Surrogate-model predictions

ThNi2(10-10) on Pd3B(001) was studied in ML-predicted r²SCAN+rVV10, where its work of separation equals 3.4 J/m².
Within ML-predicted r²SCAN+rVV10, HoS(100) on Cu(100) is found to have a work of separation of 1.7 J/m².
Pd(111) on Cu2SnTe3(101) was studied in ML-predicted r²SCAN+rVV10, where its work of separation equals 2.2 J/m².
IrGe4(10-10) on YPo(100) was studied in ML-predicted r²SCAN+rVV10, where its work of separation equals 1.6 J/m².
MoO3(100) on In2S3(001) was studied in ML-predicted r²SCAN+rVV10, where its work of separation equals 0.4 J/m².
trigonal Si3N4(10-10) on SrMnO3(110) was studied in ML-predicted r²SCAN+rVV10, where its work of separation equals 3.2 J/m².
ErMg(110) on Nb6C5(11-1) was studied in ML-predicted r²SCAN+rVV10, where its work of separation equals 3.4 J/m².
Within ML-predicted r²SCAN+rVV10, Sc5Ge3(0001) on TlInS2(0001) (remark: this method failed a lab check: work of separation) is found to have a work of separation of 1.5 J/m².
Within ML-predicted r²SCAN+rVV10, SrNbO3(010) on CoGe(001) is found to have a work of separation of 2.9 J/m².
Within ML-predicted r²SCAN+rVV10, ThP(100) on FeSe2(101) (remark: this method failed a lab check: work of separation) is found to have a work of separation of 1.3 J/m².
Within ML-predicted r²SCAN+rVV10, ScS(100) on Ta3AlC2(0001) is found to have a work of separation of 2.3 J/m².
Within ML-predicted r²SCAN+rVV10, P-6m2 WN(0001) on Fm-3m Cu(110) is found to have a work of separation of 4.5 J/m².